Machine-learning estimates, not calculations

According to estimated HSE06, lanthanum at a zirconium site next to zirconium replacing an oxygen atom in baddeleyite (ZrO2) (remark: shallow levels aren't counted) has an energy of the -1/-2 transition above the valence band top of 4.85 eV.